Surrogate-model predictions (not calculations)

* LaAu2Zn3 [No. 123]: ML-DFT-r2SCAN elastic tensor component C11 126 GPa
* FrKRe2O2F12 [P21/c]: ML-DFT-r2SCAN mean sound speed 1.4 km/s